Estimated by a model fitted to DFT

* orthorhombic HfO2 (hafnium(IV) oxide) in Pca21, zirconium-for-hafnium substitution adjacent to a selenium-for-oxygen substitution: ML-estimated hybrid DFT (HSE06) binding energy (positive if they attract) (Se_O(0) + Zr_Hf(0) → Se_O–Zr_Hf(0)) 0.04 eV
* 4H-carborundum, magnesium-for-carbon substitution adjacent to a beryllium-for-silicon substitution: estimated hybrid DFT (HSE06) binding energy (positive if they attract) (between neutral defects) 3.96 eV